- CrRh–a-SiO<sub>2</sub> interface: ML-r2SCAN (remark: a learned potential made the glass; this method failed a lab check) WF_eff 4.38 eV
- CoPb–a-SiO<sub>2</sub> interface: ML-r2SCAN (remark: a learned potential made the glass; this method failed a lab check) WF_eff 3.96 eV
- crystalline Zr<sub>3</sub>Si–a-Al<sub>2</sub>O<sub>3</sub> interface: ML-r2SCAN (remark: a learned potential made the glass; this method failed a lab check) WF_eff 3.65 eV
- BeTi–a-SiO<sub>2</sub> interface: ML-r2SCAN (remark: a learned potential made the glass; this method failed a lab check) WF_eff 3.74 eV
- AgIr–a-ZrO<sub>2</sub> interface: ML-r2SCAN (remark: a learned potential made the glass; this method failed a lab check) WF_eff 4.13 eV
- WZn–a-HfO<sub>2</sub> interface: ML-r2SCAN (remark: a learned potential made the glass; this method failed a lab check) WF_eff 3.84 eV
- crystalline Hf<sub>3</sub>TiN<sub>4</sub>–a-ZrO<sub>2</sub> interface, with 2 O/nm² at the interface: ML-r2SCAN (remark: a learned potential made the glass; this method failed a lab check) WF_eff 3.63 eV
- crystalline Zr3NbN4 on amorphous ZrO2: ML-r2SCAN (remark: a learned potential made the glass; this method failed a lab check) WF_eff 3.48 eV
- crystalline WPt–a-HfO<sub>2</sub> interface, with 4.5 O/nm² at the interface: ML-r2SCAN (remark: a learned potential made the glass; this method failed a lab check) WF_eff 4.97 eV
- crystalline TaWN<sub>2</sub>–a-HfO<sub>2</sub> interface: ML-r2SCAN (remark: a learned potential made the glass; this method failed a lab check) WF_eff 4.60 eV
- crystalline NbPt–a-ZrO<sub>2</sub> interface, with 4.5 O/nm² at the interface: ML-r2SCAN (remark: a learned potential made the glass; this method failed a lab check) WF_eff 4.25 eV
- AlOs on amorphous ZrO2: ML-r2SCAN (remark: a learned potential made the glass; this method failed a lab check) WF_eff 3.88 eV
- crystalline Hf<sub>3</sub>Lu–a-HfO<sub>2</sub> interface: ML-r2SCAN (remark: a learned potential made the glass; this method failed a lab check) WF_eff 3.46 eV
- largely disordered Cd–a-ZrO<sub>2</sub> interface: ML-r2SCAN (remark: a learned potential made the glass; this method failed a lab check) WF_eff 3.88 eV
- Ni<sub>3</sub>W–a-ZrO<sub>2</sub> interface: ML-r2SCAN (remark: a learned potential made the glass; this method failed a lab check) WF_eff 4.30 eV
- Pd<sub>3</sub>Zn–a-Al<sub>2</sub>O<sub>3</sub> interface: ML-r2SCAN (remark: a learned potential made the glass; this method failed a lab check) WF_eff 4.80 eV
- crystalline Pt3HfN4 on amorphous Al2O3 with 2 O/nm² between them: ML-r2SCAN (remark: a learned potential made the glass; this method failed a lab check) WF_eff 4.75 eV
- PtTi–a-SiO<sub>2</sub> interface: ML-r2SCAN (remark: a learned potential made the glass; this method failed a lab check) WF_eff 3.96 eV
- crystalline Ti<sub>3</sub>WN<sub>4</sub>–a-HfO<sub>2</sub> interface, with 4.5 O/nm² at the interface: ML-r2SCAN (remark: a learned potential made the glass; this method failed a lab check) WF_eff 4.94 eV
- crystalline Rh<sub>3</sub>Al–a-HfO<sub>2</sub> interface, with 4.5 O/nm² at the interface: ML-r2SCAN (remark: a learned potential made the glass; this method failed a lab check) WF_eff 5.02 eV
- Be3Cr on amorphous HfO2: ML-r2SCAN (remark: a learned potential made the glass; this method failed a lab check) WF_eff 3.64 eV
- Nb3Ta on amorphous HfO2: ML-r2SCAN (remark: a learned potential made the glass; this method failed a lab check) WF_eff 3.74 eV
- In<sub>3</sub>Mo–a-HfO<sub>2</sub> interface: ML-r2SCAN (remark: a learned potential made the glass; this method failed a lab check) WF_eff 3.98 eV
- FeRu on amorphous Al2O3: ML-r2SCAN (remark: a learned potential made the glass; this method failed a lab check) WF_eff 4.48 eV